β-Ga2O3/β-Al1.5Ga0.5O3 on β-Ga2O3(010); an ML model of a dielectric-dependent hybrid+SOC (remark: this method failed a lab check); valence band step from β-Al1.5Ga0.5O3 to β-Ga2O3: 0.13 eV
a-MgO–B2O3 (68.4 mol% MgO, 31.6 mol% B2O3); ML-r2SCAN+rVV10 (remark: a learned potential made the glass); material density: 2.63 g/cm3
Cd7HgTe2Se6 (space group Pnma), antisite Se on the Cd sublattice, in the growth environment that most promotes this defect; ML-r2SCAN+rVV10 with HSE06 band edges (remark: further charges may be stable); formation energy with the Fermi level at midgap: 1.68 eV
RhO2 on ZnSe(001); ML-r2SCAN; γ_int: -0.43 J/m²